ML estimates for known or invented materials (not first-principles results)

We ran ML-r2SCAN with HSE06 band edges on AuCu$_3$/diamond(111) (remark: this method failed a lab check) and found that its Φ$_{Bn}$ is 4.20 eV. When ZrIr2 on ZnO(000-1) is calculated with ML-r2SCAN with HSE06 band edges (remark: this method failed a lab check), the Φ$_{Bn}$ is 0.15 eV. We ran ML-r2SCAN with HSE06 band edges on Mo$_2$N/InGaP$_2$(110) (remark: this method failed a lab check) and found that its Φ$_{Bn}$ is 0.79 eV. We ran ML-r2SCAN with HSE06 band edges on PtIn$_2$/GaSb(110) (remark: this method failed a lab check) and found that its Φ$_{Bn}$ is 0.42 eV. We ran ML-r2SCAN with HSE06 band edges on Pd$_2$Ge/Si(111), with interfacial P (remark: this method failed a lab check) and found that its Φ$_{Bn}$ is 0.42 eV. When Ca$_2$N/AlGaAs$_2$(001) is calculated with ML-r2SCAN with HSE06 band edges (remark: this method failed a lab check), the Φ$_{Bn}$ is 0.75 eV. We ran ML-r2SCAN with HSE06 band edges on TiGa$_3$/diamond(100) (remark: this method failed a lab check) and found that its Φ$_{Bn}$ is 3.95 eV. When IrSn/β-Ga$_2$O$_3$(001) is calculated with ML-r2SCAN with HSE06 band edges (remark: this method failed a lab check), the Φ$_{Bn}$ is 0.98 eV. When Pt3Zn on Ga2AsP(110) is calculated with ML-r2SCAN with HSE06 band edges (remark: this method failed a lab check), the Φ$_{Bn}$ is 1.09 eV. When RhPb/Si(110) is calculated with ML-r2SCAN with HSE06 band edges (remark: this method failed a lab check), the Φ$_{Bn}$ is 0.60 eV. We ran ML-r2SCAN with HSE06 band edges on Ta$_5$Si$_3$/β-Ga$_2$O$_3$(100) (remark: this method failed a lab check) and found that its Φ$_{Bn}$ is 0.40 eV. When Mo$_3$S$_4$/c-BN(001) is calculated with ML-r2SCAN with HSE06 band edges (remark: this method failed a lab check), the Φ$_{Bn}$ is 3.54 eV. When NbNi$_3$/ZnTe(110) is calculated with ML-r2SCAN with HSE06 band edges (remark: this method failed a lab check), the Φ$_{Bn}$ is 0.99 eV. We ran ML-r2SCAN with HSE06 band edges on VRh/InGaP$_2$(110) (remark: this method failed a lab check) and found that its Φ$_{Bn}$ is 0.81 eV. We ran ML-r2SCAN with HSE06 band edges on NbIr3 on BAs(001) (remark: this method failed a lab check) and found that its Φ$_{Bn}$ is 1.30 eV. We ran ML-r2SCAN with HSE06 band edges on RhTe/c-BN(110) (remark: this method failed a lab check) and found that its Φ$_{Bn}$ is 2.98 eV.